Surrogate-model predictions for known or invented materials (not calculations)

[ML-DFT-r2SCAN] V₂HfB₂(301) slab (space group P4/mbm, No. 127): work function Φ = 3.86 eV
[ML-r2SCAN+rVV10] B₁₀H₁₇N₃O₆ (space group P1̄, No. 2): conduction-band effective mass = 5.1 m₀
[ML-r2SCAN+D3] amorphous Si₁₁Sb₇Se₄₉Te₃₃ (remark: a learned potential made the glass): E_form = -0.10 eV per atom
[ML-DFT-r2SCAN] LuWN3 (space group R3c): ε(0) = 57.0
[ML-r2SCAN with HSE06 band edges] ZrAl3 on Ga2AsSb(001) (remark: this method failed a lab check): electron injection barrier = 0.03 eV
[ML-DFT-r2SCAN] CuAlGe₂N₄ (space group Pc, No. 7), T = 300 K: lattice contribution to thermal conductivity in the isotopically pure limit = 41 W/(m·K)
[ML-DFT (LDA)] V₃Rh₄Si (space group R3, No. 146): modulus of rigidity (G) = 90 GPa
[ML-r2SCAN+U] RaCu(SbO₄)H (space group P2₁2₁2₁, No. 19): estimated band gap = 2.10 eV
[ML-DFT-HSE06] amorphous 45.2MgO–41.8SiO₂–13Sc₂O₃ (mol%) (remark: a learned potential made the glass): estimated electronic gap counting tail states = 5.48 eV
[ML-r2SCAN+rVV10 with HSE06 band edges] strontium fluoride (111) with a barium(110) overlayer: electron injection barrier = 1.20 eV
[ML-DFT-HSE06] Mn₆GeC₃S₁₁ (space group P1, No. 1): estimated band gap = 1.61 eV
[ML-DFT-r2SCAN] Ir₃W gate on amorphous zirconia (remark: a learned potential made the glass): work of adhesion W_ad for rigid separation = 2.32 J m-2
[ML-r2SCAN+D4] Zr₄CAs₂Cl₂ (space group P3̄m1, No. 164): modulus of rigidity (G) = 30.2 GPa
[ML-DFT-r2SCAN] Na3InAs2 (space group Ibam): high-frequency relative permittivity = 7.88
[ML-DFT-r2SCAN] SrY₃Si₅(010) slab (space group Cmcm, No. 63): specific surface energy = 0.72 J m-2
[ML-r2SCAN+rVV10] calcium titanate (100) with a palladium(111) overlayer (remark: this method failed a lab check): separation work = 1.09 J m-2
[ML-DFT-PBEsol] Li₂RhRu(111) slab (space group F4̄3m, No. 216): specific surface energy = 1.30 J m-2
[ML-r2SCAN+rVV10 with HSE06 band edges] tin(100)–1L-HfSe₂ interface (remark: this method failed a lab check): electron injection barrier = 0.23 eV
[ML-DFT-r2SCAN] Ni₆GaAs(102) slab (space group P4/mmm, No. 123): specific surface energy = 1.91 J m-2
[ML-DFT-r2SCAN] Pb₇IrAl₈(211) slab (space group Pm3̄m, No. 221): work function Φ = 4.07 eV
[ML-DFT-HSE06] aluminum thiophosphate (AlPS₄) (space group P4̄2c, No. 112), N-for-S substitution (remark: further charges may be stable): (−1/0) defect level above the top of the valence band = 1.15 eV
[ML-r2SCAN+rVV10] Ge₁₁H₁₅N₅OS₂ (space group P1̄, No. 2): conduction-band effective mass = 1.45 m₀
[ML-r2SCAN+rVV10] GaCBr6F (space group P-1): ΔH_f = -0.62 eV per atom
[ML-DFT-r2SCAN] CaHf₈Ti₄N₁₃ (space group Amm2, No. 38): ΔH_f = -1.87 eV per atom